# Surrogate-model predictions for known or invented materials

compound; symmetry; method; formation energy [eV per atom]
Mg4Te3S; P-4m2; ML-r2SCAN+rVV10; -1.15